* V2Ge3 (space group I4/mmm), (001) surface: ML-RPBE adsorption energy of H by RPBE 0.2 eV
* hexagonal YInO₃ (space group No. 185), (112̄0) slab: ML-r2SCAN adsorption energy of H by r2SCAN 0.0 eV
* ScPdO (space group Pnma), (011) surface: an ML model of the study of adsorption in HSE06 (starting from r2SCAN's structures) adsorption energy of COOH by HSE06 -1.4 eV
* tetragonal WRe₄Al₄ (space group No. 139), (001) slab: an ML model of the study of adsorption in HSE06 (starting from r2SCAN's structures) adsorption energy of H by HSE06 -0.7 eV
* trigonal Ge₉N₂O₄ (space group No. 165), (101̄0) slab: an ML model of the study of adsorption in HSE06+D4 (starting from r2SCAN's structures) adsorption energy of H by HSE06+D4 -0.4 eV
* tetragonal Na₃Hf₈Fe₆Si₆Ni₈ (space group No. 139), (100) slab: ML-RPBE adsorption energy of O by RPBE -1.7 eV
* orthorhombic Ca₂Al₂Mn₂O₉ (space group No. 60), (001) slab: ML-BEEF-vdW, on RPBE's structures adsorption energy of O by BEEF-vdW 2.0 eV
* monoclinic LaY₂Ni₄In₂ (space group No. 12), (311̄) slab: ML-r2SCAN adsorption energy of H by r2SCAN -0.9 eV